SrZrO₃ (010) (Pnma) on a Cu₂ZnSnS₄ (100) (I-4) substrate by ML-r2SCAN+rVV10 (remark: this method failed a lab check) => work per unit area to separate the interface into two free surfaces 0.6 J m⁻²